Surrogate-model predictions for known or invented materials.

We ran ML-PBEsol+U on KLaO₃ (#167) and found that its ε∞ is 3.62.
We ran ML-r2SCAN and r2SCAN+rVV10 on BiInSe3 (I-4) and found that its ε∞ is 10.1.
We ran ML-HSE06 on TbFeO3 (Pnma) and found that its ε∞ is 5.00.
When Lu₂S₄ (#12) is calculated with ML-r2SCAN, the electronic dielectric permittivity εel (r2SCAN meta-GGA) is 6.17.
When O₅PbSe₂ (#15) is calculated with ML-r2SCANh, the ε∞ is 3.86.
When Li2SrGeS4 (Pca21) is calculated with ML-r2SCAN, the electronic dielectric permittivity εel (r2SCAN meta-GGA) is 4.41.
When SrMg7B2O11 (P42/mnm) is calculated with ML-HSE06, the ε∞ is 2.94.
We ran ML-HSE06 on C₁₇H₁₆N₄S (#2) and found that its ε∞ is 3.10.
When Ca₂LuO₆Sb (#148) is calculated with ML-HSE06, the ε∞ is 3.54.
We ran ML-HSE06 on La8Gd12As4S15N6 (P3m1) and found that its ε∞ is 7.64.
When SrMn2Al2N4 (P4/m) is calculated with ML-r2SCAN, the electronic dielectric permittivity εel (r2SCAN meta-GGA) is 7.10.
We ran ML-r2SCAN and r2SCAN+rVV10 on GaIrLu₆S₁₃Zn₃ (#2) and found that its ε∞ is 6.98.
When Al(HSeO₃)₂·2H₂O (#14) is calculated with ML-HSE06, the ε∞ is 2.70.
We ran ML-r2SCAN on CdMgTe₄Zn₂ (#6) and found that its electronic dielectric permittivity εel (r2SCAN meta-GGA) is 6.79.
We ran ML-HSE06 on Cs₂MgS₄Sn (#121) and found that its ε∞ is 3.87.
When B₆Ga₃InS₁₂Si₂ (#11) is calculated with ML-HSE06, the ε∞ is 6.36.